Estimates for ideal, clean interfaces

Q: What does estimated r2SCAN+rVV10 give for cubic iron monosilicide (110) on a cubic strontium sulfide (100) substrate?
A: The work of separation is 0.82 J/m2.

Task: estimate the estimated r2SCAN+rVV10 result for cubic TbHg(110) on a cubic Nb₃Pt(110) substrate.
Answer: work of separation 3.3 J/m2

Task: estimate the estimated r2SCAN+rVV10 result for orthorhombic Ag₂GeS₃(010) on a hexagonal molybdenum diselenide (0001) substrate.
Answer: work of separation 0.32 J/m2

Task: estimate the estimated r2SCAN+rVV10 result for cubic cobalt aluminide (100) on a trigonal germanium dioxide (011̄1) substrate (remark: this method failed a lab check: work of separation).
Answer: work of separation 3.06 J/m2

Q: What does estimated r2SCAN+rVV10 give for a film of rhenium(0001) on rock salt-type sodium chloride (001) (remark: this method failed a lab check: a work of adhesion's change between two substrates)?
A: The work of separation is 0.37 J/m2.

Task: estimate the estimated r2SCAN+rVV10 result for C2/m TaTe2(20-1) on Pm-3m HoRh(110).
Answer: work of separation 1.54 J/m2

Task: estimate the estimated r2SCAN+rVV10 result for cubic barium fluoride (111) on a rhombohedral MgAl₂Se₄(0001) substrate.
Answer: work of separation 0.22 J/m2

Task: estimate the estimated r2SCAN+rVV10 result for cubic LuMg(111) on a CsCl-type PrCd(111) substrate.
Answer: work of separation 2.42 J/m2

Task: estimate the estimated r2SCAN+rVV10 result for orthorhombic Cu₂SnTe₃(101) on a L12 ScRh₃(100) substrate.
Answer: work of separation 2.83 J/m2

Task: estimate the estimated r2SCAN+rVV10 result for perovskite calcium stannate (010) on an orthorhombic strontium bismuth tantalate (100) substrate.
Answer: work of separation 2.02 J/m2

Task: estimate the estimated r2SCAN+rVV10 result for hexagonal ruthenium(101̄0) on a Td-WTe₂(001) substrate.
Answer: work of separation 1.82 J/m2

Task: estimate the estimated r2SCAN+rVV10 result for orthorhombic calcium bromide (100) on a tetragonal barium ditelluride (100) substrate.
Answer: work of separation 0.55 J/m2

Q: What does estimated r2SCAN+rVV10 give for orthorhombic strontium bismuth tantalate (100) on a tetragonal tungsten trioxide (001) substrate?
A: The work of separation is 1.05 J/m2.

Q: What does estimated r2SCAN+rVV10 give for hexagonal zinc(0001) on a hexagonal SrAgP(0001) substrate (remark: this method failed a lab check: work of separation)?
A: The work of separation is 1.12 J/m2.

Task: estimate the estimated r2SCAN+rVV10 result for cubic YPd₃(100) on a rock-salt thorium monophosphide (100) substrate.
Answer: work of separation 3.06 J/m2

Q: What does estimated r2SCAN+rVV10 give for hexagonal Ti₂AlC(0001) on a hexagonal molybdenum ditelluride (0001) substrate (remark: this method failed a lab check: work of separation)?
A: The work of separation is 2.13 J/m2.

Task: estimate the estimated r2SCAN+rVV10 result for orthorhombic copper germanium telluride (010) on a hexagonal niobium nitride (101̄0) substrate.
Answer: work of separation 0.55 J/m2

Q: What does estimated r2SCAN+rVV10 give for Pnma SrHfO3(001) on P-4m2 AlInP2(112) [zincblende (110)]?
A: The work of separation is 1.62 J/m2.

Task: estimate the estimated r2SCAN+rVV10 result for tetragonal copper gallium diselenide (110) on an orthorhombic germanium selenide (001) substrate.
Answer: work of separation 0.45 J/m2

Task: estimate the estimated r2SCAN+rVV10 result for orthorhombic Cu₂SnTe₃(121) on a B2 TbMg(110) substrate.
Answer: work of separation 1.84 J/m2

Task: estimate the estimated r2SCAN+rVV10 result for tetragonal Zr₅Te₄(100) on a γ-Sr₂GeSe₄(010) substrate (remark: this method failed a lab check: work of separation).
Answer: work of separation 0.61 J/m2

Q: What does estimated r2SCAN+rVV10 give for tetragonal Pd₄Se(110) on a cubic iridium(100) substrate?
A: The work of separation is 4.34 J/m2.

Q: What does estimated r2SCAN+rVV10 give for a film of palladium(111) on litharge-type tin monoxide (001) (remark: this method failed a lab check: a work of adhesion's change between two substrates)?
A: The work of separation is 2.29 J/m2.

Q: What does estimated r2SCAN+rVV10 give for fcc silver(100) on an orthorhombic Y₃Ge₅(011) substrate?
A: The work of separation is 1.73 J/m2.